Output of a DFT surrogate for possibly hypothetical materials (not simulated directly).

With ML-r²SCAN, we obtain for RhSc deposited on a-ZrO$_{2}$ (remark: a learned potential made the glass; this method failed a lab check) an effective gate work function φ$_{m}$,eff of 3.72 eV.

Calculations on Al$_{3}$Pt deposited on a-SiO$_{2}$ with ML-r²SCAN (remark: a learned potential made the glass; this method failed a lab check) yield an effective gate work function φ$_{m}$,eff of 3.94 eV.

Calculations on largely disordered Cd on amorphous ZrO2 with 4.5 O/nm² between them with ML-r²SCAN (remark: a learned potential made the glass; this method failed a lab check) yield an effective gate work function φ$_{m}$,eff of 4.80 eV.

Calculations on HfNb deposited on a-SiO$_{2}$ with ML-r²SCAN (remark: a learned potential made the glass; this method failed a lab check) yield an effective gate work function φ$_{m}$,eff of 3.78 eV.

Calculations on crystalline Pt deposited on a-SiO$_{2}$ with ML-r²SCAN (remark: a learned potential made the glass; this method failed a lab check) yield an effective gate work function φ$_{m}$,eff of 5.38 eV.

Calculations on Nb$_{3}$Rh deposited on a-ZrO$_{2}$ with ML-r²SCAN (remark: a learned potential made the glass; this method failed a lab check) yield an effective gate work function φ$_{m}$,eff of 3.96 eV.

With ML-r²SCAN, we obtain for Ir$_{3}$Si deposited on a-SiO$_{2}$ (remark: a learned potential made the glass; this method failed a lab check) an effective gate work function φ$_{m}$,eff of 4.83 eV.

Calculations on BaGa deposited on a-Al$_{2}$O$_{3}$ with ML-r²SCAN (remark: a learned potential made the glass; this method failed a lab check) yield an effective gate work function φ$_{m}$,eff of 3.25 eV.

Calculations on Pt$_{3}$Y deposited on a-ZrO$_{2}$ with ML-r²SCAN (remark: a learned potential made the glass; this method failed a lab check) yield an effective gate work function φ$_{m}$,eff of 4.41 eV.

With ML-r²SCAN, we obtain for crystalline Ta3MoC4 on amorphous Al2O3 (remark: a learned potential made the glass; this method failed a lab check) an effective gate work function φ$_{m}$,eff of 3.97 eV.

With ML-r²SCAN, we obtain for crystalline VZrN$_{2}$ deposited on a-HfO$_{2}$ (remark: a learned potential made the glass; this method failed a lab check) an effective gate work function φ$_{m}$,eff of 3.55 eV.

With ML-r²SCAN, we obtain for MgSc deposited on a-HfO$_{2}$ (remark: a learned potential made the glass; this method failed a lab check) an effective gate work function φ$_{m}$,eff of 3.29 eV.

Calculations on crystalline RuVC$_{2}$ deposited on a-Al$_{2}$O$_{3}$, interfacial oxygen 4.5 nm⁻² with ML-r²SCAN (remark: a learned potential made the glass; this method failed a lab check) yield an effective gate work function φ$_{m}$,eff of 4.42 eV.

With ML-r²SCAN, we obtain for AuV deposited on a-ZrO$_{2}$, interfacial oxygen 4.5 nm⁻² (remark: a learned potential made the glass; this method failed a lab check) an effective gate work function φ$_{m}$,eff of 4.41 eV.

Calculations on Mn deposited on a-ZrO$_{2}$ with ML-r²SCAN (remark: a learned potential made the glass; this method failed a lab check) yield an effective gate work function φ$_{m}$,eff of 4.20 eV.

Calculations on Ti$_{3}$Mg deposited on a-Al$_{2}$O$_{3}$ with ML-r²SCAN (remark: a learned potential made the glass; this method failed a lab check) yield an effective gate work function φ$_{m}$,eff of 3.48 eV.

With ML-r²SCAN, we obtain for SrNi deposited on a-Al$_{2}$O$_{3}$ (remark: a learned potential made the glass; this method failed a lab check) an effective gate work function φ$_{m}$,eff of 3.28 eV.

Calculations on MoTi deposited on a-HfSiO$_{4}$ with ML-r²SCAN (remark: a learned potential made the glass; this method failed a lab check) yield an effective gate work function φ$_{m}$,eff of 4.02 eV.

Calculations on HfY deposited on a-Al$_{2}$O$_{3}$, interfacial oxygen 7 nm⁻² with ML-r²SCAN (remark: a learned potential made the glass; this method failed a lab check) yield an effective gate work function φ$_{m}$,eff of 3.16 eV.

With ML-r²SCAN, we obtain for crystalline WZr deposited on a-ZrO$_{2}$ (remark: a learned potential made the glass; this method failed a lab check) an effective gate work function φ$_{m}$,eff of 3.65 eV.

With ML-r²SCAN, we obtain for PtSi$_{3}$ deposited on a-Al$_{2}$O$_{3}$, interfacial oxygen 4.5 nm⁻² (remark: a learned potential made the glass; this method failed a lab check) an effective gate work function φ$_{m}$,eff of 4.22 eV.

Calculations on Fe$_{3}$Ir deposited on a-Al$_{2}$O$_{3}$ with ML-r²SCAN (remark: a learned potential made the glass; this method failed a lab check) yield an effective gate work function φ$_{m}$,eff of 4.57 eV.

With ML-r²SCAN, we obtain for Hf$_{3}$Sr deposited on a-HfSiO$_{4}$ (remark: a learned potential made the glass; this method failed a lab check) an effective gate work function φ$_{m}$,eff of 3.63 eV.

Calculations on RhSi$_{3}$ deposited on a-Al$_{2}$O$_{3}$, interfacial oxygen 7 nm⁻² with ML-r²SCAN (remark: a learned potential made the glass; this method failed a lab check) yield an effective gate work function φ$_{m}$,eff of 4.41 eV.